According to ML-r2SCAN+SOC, rhombohedral Tl3Zn3P13 in R-3m, #166 has a valence-band spin splitting of 0.00 meV.
At the ML-r2SCAN+SOC level, tetragonal Tl2HgSnSe4 in I-4, #82 shows a valence-band spin splitting of 0.99 meV.
According to ML-r2SCAN+SOC, triclinic Zn2TeS in P-1, #2 has a valence-band spin splitting of 0.00 meV.
According to ML-r2SCAN+SOC, orthorhombic C6H5POS in P2_12_12_1, #19 has a valence-band spin splitting of 0.03 meV.
At the ML-r2SCAN+SOC level, cubic Al3Ga5O12 in Ia-3d, #230 shows a valence-band spin splitting of 0.00 meV.
At the ML-r2SCAN+SOC level, monoclinic manganese(II) iodate in P2_1, #4 shows a valence-band spin splitting of 18.85 meV.
According to ML-r2SCAN+SOC, Zn3B7O13H in R3c has a valence-band spin splitting of 0.01 meV.
According to ML-r2SCAN+SOC, Cd2YNbO6 in P2 has a valence-band spin splitting of 6.64 meV.
At the ML-r2SCAN+SOC level, monoclinic Ra2GdAmO6 in Cc, #9 shows a valence-band spin splitting of 5.59 meV.
According to ML-r2SCAN+SOC, C2H6NO4RbS2 in P21/c has a valence-band spin splitting of 0.00 meV.
At the ML-r2SCAN+SOC level, Cs2SrZnP2 in P21 shows a valence-band spin splitting of 0.96 meV.
According to ML-r2SCAN+SOC, trigonal RbAsSbS2 in P3, #143 has a valence-band spin splitting of 3.35 meV.
At the ML-r2SCAN+SOC level, K3Na2Tl9In3Br17 in P-1 shows a valence-band spin splitting of 0.00 meV.
According to ML-r2SCAN+SOC, tetragonal K2AuI5 in I4mm, #107 has a valence-band spin splitting of 28.14 meV.
According to ML-r2SCAN+SOC, cubic Rb3RhSe16 in Fd-3, #203 has a valence-band spin splitting of 0.00 meV.
According to ML-r2SCAN+SOC, cubic HfNiGe in F-43m, #216 has a valence-band spin splitting of 2.39 meV.
At the ML-r2SCAN+SOC level, monoclinic Na2(OH)Cl in P2_1/m, #11 shows a valence-band spin splitting of 0.00 meV.
At the ML-r2SCAN+SOC level, TbHf2AgSe7 in C2/c shows a valence-band spin splitting of 0.00 meV.
At the ML-r2SCAN+SOC level, cubic Li6BeBr8 in Fm-3m, #225 shows a valence-band spin splitting of 0.00 meV.
At the ML-r2SCAN+SOC level, orthorhombic K2LiCaBr5 in Cmc2_1, #36 shows a valence-band spin splitting of 0.79 meV.
At the ML-r2SCAN+SOC level, Na6CdH8 in Fm-3m shows a valence-band spin splitting of 0.00 meV.
According to ML-r2SCAN+SOC, tetragonal rubidium pentafluoroaluminate in P4/mmm, #123 has a valence-band spin splitting of 0.00 meV.
At the ML-r2SCAN+SOC level, monoclinic Na3BP2 in P2_1/c, #14 shows a valence-band spin splitting of 0.00 meV.
According to ML-r2SCAN+SOC, Pu2CuAg2Te2Br16 in P-1 has a valence-band spin splitting of 0.00 meV.
According to ML-r2SCAN+SOC, Fr2NaLuI6 in Fm-3m has a valence-band spin splitting of 0.00 meV.
At the ML-r2SCAN+SOC level, cubic NaAg3HfSe4 in P-43m, #215 shows a valence-band spin splitting of 0.09 meV.
At the ML-r2SCAN+SOC level, monoclinic C8H11Cl3O4 in C2, #5 shows a valence-band spin splitting of 0.04 meV.
At the ML-r2SCAN+SOC level, CsRbIn2Cl8 in I-4 shows a valence-band spin splitting of 0.32 meV.
At the ML-r2SCAN+SOC level, mullite-type Al4O3(BO3)2 shows a valence-band spin splitting of 0.00 meV.
According to ML-r2SCAN+SOC, In2AlP3 in Imm2 has a valence-band spin splitting of 0.00 meV.
At the ML-r2SCAN+SOC level, trigonal GaWSe3 in P3, #143 shows a valence-band spin splitting of 36.05 meV.
At the ML-r2SCAN+SOC level, tetragonal LiMg2Be15Al9Te31 in I-4m2, #119 shows a valence-band spin splitting of 0.00 meV.